Within ML-r2SCAN, Ca3InTi2Si3O14F (P-1) is found to have a CBM effective mass of 3.0 m0.

FeMg30GaV16O72 (P3, no. 143) was studied in ML-r²SCAN, without spin-orbit coupling, over all directions, where its CBM effective mass equals 28 m0.

CsRbCO3 (C2/c) was studied in ML-r2SCAN, where its CBM effective mass equals 0.55 m0.

Within ML-r²SCAN, over all directions, NdYCu2O4 (R-3m, no. 166) is found to have a CBM effective mass of 0.79 m0.

Within ML-r2SCAN, Sr2Y2ErAgS7 (Cmcm) is found to have a CBM effective mass of 0.70 m0.

C7H6AgF3N4O3Te (P21) was studied in ML-r²SCAN+rVV10, where its CBM effective mass equals 5.3 m0.

Within ML-r2SCAN, SrNbO2N (Pmn2_1, no. 31) is found to have a CBM effective mass of 0.66 m0.

Within ML-r²SCAN, without spin-orbit coupling, over all directions, Sr3GeO5 (I4/mcm, no. 140) is found to have a CBM effective mass of 0.41 m0.

TeSeO4 (Pnma, no. 62) was studied in ML-r²SCAN+rVV10, where its CBM effective mass equals 1.13 m0.

Within ML-r2SCAN, ErOF (Pnma, no. 62) is found to have a CBM effective mass of 0.75 m0.

ZnAlAsSe (Cc, no. 9) was studied in ML-r²SCAN+rVV10, where its CBM effective mass equals 0.173 m0.

Na2Te·5H2O (Cmcm, no. 63) was studied in ML-r²SCAN+rVV10, where its CBM effective mass equals 0.40 m0.

Rb4MgZr2Al6Te16 (P-1) was studied in ML-r²SCAN+rVV10, where its CBM effective mass equals 1.73 m0.

C4H8CoO7 (P-1, no. 2) was studied in ML-r²SCAN+U, where its CBM effective mass equals 8.2 m0.

Within ML-r²SCAN+rVV10, CuPuBr6 (C2/m, no. 12) is found to have a CBM effective mass of 4.3 m0.

Cu2SiO4 (R-3, no. 148) was studied in ML-r²SCAN+U, where its CBM effective mass equals 15.3 m0.

Within ML-r2SCAN, Li2(NH3)2AsH (C2, no. 5) is found to have a CBM effective mass of 0.47 m0.

Within ML-r²SCAN+U, Ni3F8·2H2O (P-1, no. 2) is found to have a CBM effective mass of 16.5 m0.

KMnAlF6 (Imma, no. 74) was studied in ML-r²SCAN+U, where its CBM effective mass equals 0.58 m0.

Within ML-r2SCAN, Lu3NbO7 (Cm, no. 8) is found to have a CBM effective mass of 3.5 m0.

C3H3CsN2O3Cl (P21/c) was studied in ML-r²SCAN+rVV10, where its CBM effective mass equals 9.4 m0.

Within ML-r²SCAN+rVV10, Ge2TeS (P21/m) is found to have a CBM effective mass of 0.264 m0.

FrGeCl3 (R3m) was studied in ML-r²SCAN+rVV10, where its CBM effective mass equals 0.44 m0.

ThPa7Pb8Br48 (R3, no. 146) was studied in ML-r²SCAN+rVV10, where its CBM effective mass equals 17.4 m0.

Ba4CaGe2MoO12 (R3m, no. 160) was studied in ML-r²SCAN+U, where its CBM effective mass equals 3.5 m0.

Within ML-r²SCAN+U, ZnRuP2O7 (P-1, no. 2) is found to have a CBM effective mass of 1.82 m0.

Within ML-HSE06 with spin-orbit coupling where it matters, over all directions, HgGa4O7 (P63/m) (carriers: electrons) is found to have a CBM effective mass of 0.274 m0.

Within ML-r2SCAN, K2Y4Na4Se9 (C2/m, no. 12) is found to have a CBM effective mass of 0.64 m0.

K4Rb2BSbO6 (Pba2) was studied in ML-r2SCAN, where its CBM effective mass equals 1.33 m0.

Within ML-r2SCAN, ScGaO3 (P6_3/mmc, no. 194) is found to have a CBM effective mass of 0.44 m0.

LaIn2GaBr6 (R3, no. 146) was studied in ML-r²SCAN+rVV10, where its CBM effective mass equals 4.0 m0.

Cs2Cd2Te3 (I4/m) was studied in ML-r2SCAN, where its CBM effective mass equals 0.234 m0.